Machine-learning estimates, not calculations

Formula & Case & Method & Remark & Result \\
\hline
θ-Al2O3 & complex of a Ga_Al substitution and a Mn interstitial & surrogate HSE06 & shallow levels aren't counted & +2/+1 thermodynamic level (from VBM) 2.77 eV \\
m-HfO2 & complex of a Mn_i interstitial and interstitial N & ML-estimated HSE06 & shallow levels aren't counted & transition level above valence band (-1/-2) 3.66 eV \\